The following values are all machine-learning estimates of the named functional's results, rather than calculations or measurements. Some random noise has been added.

The short answer is that the estimated HSE06 binding energy for neutral defects (positive means attraction) for the ruthenium–tantalum complex (Ruᵢ–Taᵢ) in θ-Al₂O₃ is 2.0 eV.
If estimated HSE06 is used for the Zn_Al–Cl_i center in rhombohedral lanthanum aluminium oxide, the resulting binding energy (positive if they attract) (between neutral defects) is 0.7 eV.
Within the estimated HSE06 approximation, the binding energy (positive if they attract) (between neutral defects) for a barium–hydrogen defect pair (Ba_Si–H_N) in β-Si3N4 takes the value 4.01 eV.
Applied to the complex formed by a nitrogen interstitial defect and an oxygen interstitial defect (Nᵢ–Oᵢ) in zinc-blende indium phosphide (F4̄3m, #216), estimated HSE06 gives the association energy (neutral defects, > 0 is attractive) as about 2.2 eV.
For a system consisting of the complex formed by an interstitial Co atom and Si on the Ga site (Co(i)–Si(Ga)) in monoclinic Ga2O3, the estimated HSE06 binding energy (positive if they attract) (between neutral defects) is about -0.5 eV.
